Surrogate-model predictions

Task: estimate the ML-estimated r²SCAN+rVV10 result for a cubic ScRh3(111)/tetragonal indium(110) stack.
Answer: work of separation 2.9 J/m²

Task: estimate the ML-estimated r²SCAN+rVV10 result for a cubic scandium monoselenide (100)/cubic DyNiSb(100) stack (remark: this method failed a lab check: work of separation).
Answer: work of separation 1.5 J/m²

Task: estimate the ML-estimated r²SCAN+rVV10 result for an orthorhombic barium germanate (001)/rhombohedral germanium telluride (11-20) stack.
Answer: work of separation 0.4 J/m²

Q: What does ML-estimated r²SCAN+rVV10 give for Pm-3n Cr3Si(110) on I41/amd YPO4(100) (remark: this method failed a lab check: work of separation)?
A: The work of separation is 1.7 J/m².